Estimates for ideal, clean interfaces

{"formula": "Fm-3m ThP(100) on F-43m VFeSb(110)", "xc": "ML-estimated r²SCAN+rVV10", "remark": "this method failed a lab check: work of separation", "work of separation [J/m^2]": 2.1}
{"formula": "film of LaSb(100) (Fm-3m) on SrIn2O4(001) (Pnma)", "xc": "ML-estimated r²SCAN+rVV10", "remark": "this method failed a lab check: work of separation", "work of separation [J/m^2]": 1.1}
{"formula": "film of ScS(100) (Fm-3m) on Co2FeAl(100) (Fm-3m)", "xc": "ML-estimated r²SCAN+rVV10", "work of separation [J/m^2]": 2.3}
{"formula": "Pm-3m CoGa(110) on Pm-3m Ti3AlC(100)", "xc": "ML-estimated r²SCAN+rVV10", "work of separation [J/m^2]": 3.6}
{"formula": "film of Pd7Se4(010) (P21212) on Ba2ZrS4(001) (I4/mmm)", "xc": "ML-estimated r²SCAN+rVV10", "remark": "this method failed a lab check: work of separation", "work of separation [J/m^2]": 1}
{"formula": "film of MoP(10-11) (P-6m2) on LaOS(110) (Cmce)", "xc": "ML-estimated r²SCAN+rVV10", "remark": "this method failed a lab check: work of separation", "work of separation [J/m^2]": 1.4}
{"formula": "film of Pt3Ge(101) (I4/mcm) on SrMg2Bi2(0001) (P-3m1)", "xc": "ML-estimated r²SCAN+rVV10", "remark": "this method failed a lab check: work of separation", "work of separation [J/m^2]": 1.8}
{"formula": "film of Pd3Sn(100) (Pm-3m) on SrBi2Ta2O9(100) (Cmc21)", "xc": "ML-estimated r²SCAN+rVV10", "remark": "this method failed a lab check: work of separation", "work of separation [J/m^2]": 1.3}